Estimates for ideal, clean interfaces

YCo₅(11-21) (P6/mmm)/Ba₂Nb₅O₉(001) (P4/mmm) stack by surrogate r²SCAN+rVV10 => work of interfacial separation 1.8 J/m^2
IrSi(011) (Pnma)/NbAu₂(10-10) (P6/mmm) stack by surrogate r²SCAN+rVV10 => work of interfacial separation 3.9 J/m^2
Cr(110) (Im-3m)/Nb₃Sn(110) (Pm-3n) stack by surrogate r²SCAN+rVV10 => work of interfacial separation 4 J/m^2
MgB₂(10-11) (P6/mmm)/CaSe(100) (Fm-3m) stack by surrogate r²SCAN+rVV10 (remark: this method failed a lab check: work of separation) => work of interfacial separation 0.7 J/m^2
Pm-3m CsCl(100) on P-4m2 Ga2AsP(001) [zincblende (100)] by surrogate r²SCAN+rVV10 => work of interfacial separation 0.4 J/m^2
Fm-3m HoTe(100) on C2/m TiO(20-1) by surrogate r²SCAN+rVV10 => work of interfacial separation 1.4 J/m^2
TiGe₂(010) (Fddd)/In(101) (I4/mmm) stack by surrogate r²SCAN+rVV10 => work of interfacial separation 1.4 J/m^2
Nb₂B₃(010) (Cmcm)/NaF(100) (Fm-3m) stack by surrogate r²SCAN+rVV10 (remark: this method failed a lab check: work of separation) => work of interfacial separation 1.1 J/m^2
Ni(111) on Ti-ended Ti5Si3(10−11) (Mn5Si3 structure) by surrogate r²SCAN+rVV10 (remark: this method has passed no lab check, and failed one on pairs that react) => work of separation (WoS) 4.3 J/m^2
Fm-3m Pb(100) on Fd-3m LaPt2(100) by surrogate r²SCAN+rVV10 => work of interfacial separation 1.7 J/m^2
Si₃N₄(10-10) (P6₃/m)/RuGe(110) (P2₁3) stack by surrogate r²SCAN+rVV10 => work of interfacial separation 1.9 J/m^2
BAs(100) (F-43m)/BaS₃(001) (P-42₁m) stack by surrogate r²SCAN+rVV10 => work of interfacial separation 1.1 J/m^2
La₂O₂Te(102) (I4/mmm)/LiOH(001) (P4/nmm) stack by surrogate r²SCAN+rVV10 => work of interfacial separation 0.5 J/m^2
Fm-3m ZrN(100) on P42/mnm GeO2(100) by surrogate r²SCAN+rVV10 (remark: this method failed a lab check: work of separation) => work of interfacial separation 2 J/m^2
F-43m BeTe(110) on Pnma SrGd2O4(001) by surrogate r²SCAN+rVV10 => work of interfacial separation 0.8 J/m^2
I-42d SiO2(001) on Pnma SrGd2O4(001) by surrogate r²SCAN+rVV10 => work of interfacial separation 2.1 J/m^2
V₃B₄(001) (Immm)/NbO(100) (Pm-3m) stack by surrogate r²SCAN+rVV10 => work of interfacial separation 6.8 J/m^2
Ti₃O(10-10) (P-31c)/Pt₂B(0001) (P6₃/mmc) stack by surrogate r²SCAN+rVV10 => work of interfacial separation 4.3 J/m^2
Pt(111)/KBr(110) interface by surrogate r²SCAN+rVV10 (remark: this method failed a lab check: a work of adhesion's change between two substrates) => work of separation (WoS) 0.6 J/m^2
TaMoN(001) (P4/nmm)/PrOI(001) (P4/nmm) stack by surrogate r²SCAN+rVV10 (remark: this method failed a lab check: work of separation) => work of interfacial separation 0.4 J/m^2
RbTbSe₂(10-14) (R-3m)/CdTe(110) (F-43m) stack by surrogate r²SCAN+rVV10 => work of interfacial separation 0.4 J/m^2
CaSnO₃(100) (Pnma)/LiZnP(110) (F-43m) stack by surrogate r²SCAN+rVV10 => work of interfacial separation 1.5 J/m^2
NbB(010) (Cmcm)/Cr₃C(010) (Pnma) stack by surrogate r²SCAN+rVV10 => work of interfacial separation 5.7 J/m^2
ZnCr₂O₄(100) (Fd-3m)/InP(100) (F-43m) stack by surrogate r²SCAN+rVV10 => work of interfacial separation 2.3 J/m^2
W(110)/SrF₂(111) interface by surrogate r²SCAN+rVV10 (remark: this method failed a lab check: a work of adhesion's change between two substrates) => work of separation (WoS) 0.6 J/m^2
Ni₃Si(111) (Pm-3m)/BaMoO₃(111) (Pm-3m) stack by surrogate r²SCAN+rVV10 => work of interfacial separation 3.1 J/m^2
LaPt₂(110) (Fd-3m)/Cu₂SiSe₃(010) (Cc) stack by surrogate r²SCAN+rVV10 (remark: this method failed a lab check: work of separation) => work of interfacial separation 2.1 J/m^2
Ir(001) on MoO2(010) (tugarinovite structure) by surrogate r²SCAN+rVV10 (remark: this method has passed no lab check, and failed one on pairs that react) => work of separation (WoS) 2.4 J/m^2
RuAl(110) (Pm-3m)/LaOF(100) (P4/nmm) stack by surrogate r²SCAN+rVV10 (remark: this method failed a lab check: work of separation) => work of interfacial separation 1.3 J/m^2
Pnma YF3(010) on Pnma LaCrO3(001) by surrogate r²SCAN+rVV10 => work of interfacial separation 1.3 J/m^2
I4/mcm Nb5Si3(100) on Fm-3m ZrB12(100) by surrogate r²SCAN+rVV10 => work of interfacial separation 4.8 J/m^2
Ga(010)/NiSi(210) interface by surrogate r²SCAN+rVV10 (remark: this method has passed no lab check, and failed one on pairs that react) => work of separation (WoS) 2.2 J/m^2